1. triclinic W2La2O9, substitutional Ta on the W site (Ta_W), at the allowed chemical potentials that minimize its formation energy: ML-r2SCAN with HSE06 band edges (remark: further charges may be stable) E_f(q = 0, E_F = E_VBM) 1.55 eV
2. orthorhombic trilithium heptaphosphide [#19], substitutional Se on the P site (Se_P), at the allowed chemical potentials that minimize its formation energy: ML-r2SCAN with HSE06 band edges (remark: further charges may be stable) E_f(q = 0, E_F = E_VBM) 2.27 eV
3. trigonal Zn2Rb14O9 [#147], substitutional Al on the Zn site (Al_Zn), at the allowed chemical potentials that minimize its formation energy: ML-r2SCAN with HSE06 band edges (remark: further charges may be stable) E_f(q = 0, E_F = E_VBM) 0.79 eV
4. tetragonal cesium uranate [#139], substitutional F on the O site (F_O), at the allowed chemical potentials that minimize its formation energy: ML-r2SCAN with HSE06 band edges (remark: further charges may be stable) E_f(q = 0, E_F = E_VBM) 0.41 eV
5. monoclinic Al2Cu2TeSe3 [#5], substitutional Cr on the Al site (Cr_Al), at the allowed chemical potentials that minimize its formation energy: ML-r2SCAN with HSE06 band edges (remark: further charges may be stable) E_f(q = 0, E_F = E_VBM) 0.98 eV
6. monoclinic strontium metavanadate [#14], vanadium vacancy (Vac_V), at the allowed chemical potentials that minimize its formation energy: ML-r2SCAN with HSE06 band edges (remark: further charges may be stable) E_f(q = 0, E_F = E_VBM) 5.69 eV
7. monoclinic Ag4P2S7 [#15], substitutional Sr on the Ag site (Sr_Ag), at the allowed chemical potentials that minimize its formation energy: ML-r2SCAN with HSE06 band edges (remark: further charges may be stable) E_f(q = 0, E_F = E_VBM) 2.17 eV
8. monoclinic magnesium tungstate [#13], W-on-Mg antisite defect (W_Mg), at the allowed chemical potentials that minimize its formation energy: ML-r2SCAN with HSE06 band edges (remark: further charges may be stable) E_f(q = 0, E_F = E_VBM) 2.68 eV
9. orthorhombic SnBe2GeTe4 [#51], substitutional Ni on the Ge site (Ni_Ge), at the allowed chemical potentials that minimize its formation energy: ML-r2SCAN with HSE06 band edges (remark: further charges may be stable) E_f(q = 0, E_F = E_VBM) 1.06 eV
10. triclinic Na2KP3O9 [#2], substitutional Cl on the O site (Cl_O), at the allowed chemical potentials that minimize its formation energy: ML-r2SCAN with HSE06 band edges (remark: further charges may be stable) E_f(q = 0, E_F = E_VBM) 2.72 eV
11. CaAl4O7 [Pmn21], V on Al's site, in the growth that favours it most: ML-r2SCAN with HSE06 band edges (remark: further charges may be stable) E_f(q = 0, E_F = E_VBM) 0.83 eV
12. rhombohedral Sr7HfB6O18 [#148], substitutional N on the O site (N_O), at the allowed chemical potentials that minimize its formation energy: ML-r2SCAN with HSE06 band edges (remark: further charges may be stable) E_f(q = 0, E_F = E_VBM) 2.52 eV
13. cubic ZnCd3Se4 [#215], substitutional Al on the Zn site (Al_Zn), at the allowed chemical potentials that minimize its formation energy: ML-r2SCAN+rVV10 with HSE06 band edges (remark: further charges may be stable) E_f(q = 0, E_F = E_VBM) 0.20 eV
14. orthorhombic aluminum molybdate, substitutional N on the O site (N_O), at the allowed chemical potentials that minimize its formation energy: ML-r2SCAN with HSE06 band edges (remark: further charges may be stable) E_f(q = 0, E_F = E_VBM) 3.70 eV
15. monoclinic barium hexathiohypodiphosphate [#14], H interstitial defect (H_i), at the allowed chemical potentials that minimize its formation energy: ML-r2SCAN+rVV10 with HSE06 band edges (remark: further charges may be stable) E_f(q = 0, E_F = E_VBM) 2.28 eV
16. rhombohedral Bi3ScTe6 [#166], substitutional O on the Te site (O_Te), at the allowed chemical potentials that minimize its formation energy: ML-r2SCAN+rVV10 with HSE06 band edges (remark: further charges may be stable) E_f(q = 0, E_F = E_VBM) 1.81 eV
17. rhombohedral SnMgTe3 [#161], substitutional N on the Te site (N_Te), at the allowed chemical potentials that minimize its formation energy: ML-r2SCAN with HSE06 band edges (remark: further charges may be stable) E_f(q = 0, E_F = E_VBM) 3.10 eV
18. NbSe3 [P21/c], C on Se's site, in the growth that favours it most: ML-r2SCAN+rVV10 with HSE06 band edges (remark: further charges may be stable) E_f(q = 0, E_F = E_VBM) 2.82 eV
19. tetragonal MgAs2 [#98], substitutional O on the As site (O_As), at the allowed chemical potentials that minimize its formation energy: ML-r2SCAN with HSE06 band edges (remark: further charges may be stable) E_f(q = 0, E_F = E_VBM) 3.69 eV
20. trigonal silicon carbide [#156], substitutional P on the Si site (P_Si), at the allowed chemical potentials that minimize its formation energy: ML-r2SCAN with HSE06 band edges (remark: further charges may be stable) E_f(q = 0, E_F = E_VBM) 1.34 eV
21. Cu6TaVTe8 [P-42m], V on Ta's site, in the growth that favours it most: ML-r2SCAN+rVV10 with HSE06 band edges (remark: further charges may be stable) E_f(q = 0, E_F = E_VBM) 0.11 eV
22. monoclinic GeS3 [#11], substitutional Se on the S site (Se_S), at the allowed chemical potentials that minimize its formation energy: ML-r2SCAN+rVV10 with HSE06 band edges (remark: further charges may be stable) E_f(q = 0, E_F = E_VBM) 0.09 eV
23. tetragonal tin(II) oxysulfate [#114], H interstitial defect (H_i), at the allowed chemical potentials that minimize its formation energy: ML-r2SCAN with HSE06 band edges (remark: further charges may be stable) E_f(q = 0, E_F = E_VBM) 2.33 eV
24. monoclinic SnZnBaSe4 [#9], Se self-interstitial (Se_i), at the allowed chemical potentials that minimize its formation energy: ML-r2SCAN with HSE06 band edges (remark: further charges may be stable) E_f(q = 0, E_F = E_VBM) 0.87 eV